1. a-ZnO–In2O3–SnO2–WO3 (58.9 mol% ZnO, 11.1 mol% In2O3, 15.6 mol% SnO2, 14.4 mol% WO3): ML-DFT-r2SCAN (remark: a learned potential made the glass) static dielectric constant ε0 15.5
2. K₂ReCl₆ (potassium hexachlororhenate(IV)) (space group #14), at 300 K: ML-r2SCAN+rVV10 isotopically pure κph 0.52 W/mK
3. bilayer Nb₂PtSe₆: ML-r2SCAN+rVV10 (remark: this method failed a lab check) reversible work of separation per unit interface area 0.354 J m-2
4. LaCu₂Ge₂ (space group #129): ML-DFT-r2SCAN predicted electronic band gap 0.00 eV
5. amorphous B35In32Sn33 oxide: ML-r2SCAN+rVV10 (remark: a learned potential made the glass) tensile modulus 99 GPa
6. Hf₂GeO₆ (space group #14): ML-DFT-r2SCAN static εr 17.1
7. In(TeO₃)F (100) surface (space group #2), from the bulk band edges: ML-DFT-HSE06 ionization potential (IP) 8.01 eV
8. Pnma LaBO3(101) on P-31m CaSb2O6(10-12): ML-r2SCAN+rVV10 with HSE06 band edges valence-band offset (film minus the substrate) 0.69 eV